Estimated by a model fitted to DFT

formula & theory & remark & W_sep [J m-2] \\
\hline
P4_2/mnm GeO2(100) covered by Pm-3m Ti3AlC(100) & estimated r2SCAN+rVV10 & this method failed a lab check: work of separation & 3.86 \\
Cmcm ZrTe5(010) on Pmn21 Ag3PSe4(010) & estimated r2SCAN+rVV10 & this method failed a lab check: work of separation & 0.28 \\